Surrogate-model predictions (not first-principles results)

crystal & theory & predicted second layer's gap [eV] \\
\hline
Zn0.875Cd0.125Se/In0.375Al0.625P on GaAs(001) & ML-HSE06 + spin-orbit coupling & 2.2 \\
Ga0.6875In0.3125As/In0.5Al0.0625Ga0.4375As heterojunction (substrate: In0.25Al0.75As(001)) & ML-HSE06 + spin-orbit coupling & 0.8 \\
Al0.3125Ga0.6875As0.625Sb0.375/Ga0.375Al0.625As heterojunction (substrate: GaAs(001)) & ML-HSE06 + spin-orbit coupling & 2.0 \\
In0.125Al0.8125Ga0.0625Sb/InSb0.25As0.75 heterojunction (substrate: AlAs(001)) & ML-HSE06 + spin-orbit coupling & 0.13 \\
In0.1875Al0.125Ga0.6875As/Al0.75In0.25P heterojunction (substrate: In0.27Ga0.73As(110)) & ML-HSE06 + spin-orbit coupling & 2.0 \\
AlSb0.1875As0.8125/In0.6875Ga0.3125As0.5P0.5 heterojunction (substrate: Sn(001)) & ML-HSE06 + spin-orbit coupling & 0.26 \\
Ga0.1875In0.8125As/Cd0.6875Zn0.3125S heterojunction (substrate: InP(001)) & ML-HSE06 + spin-orbit coupling & 2.1 \\
AlP0.9375Sb0.0625/Al0.0625Ga0.9375As0.1875Sb0.8125 on AlP(001) & ML-HSE06 + spin-orbit coupling & 0.47 \\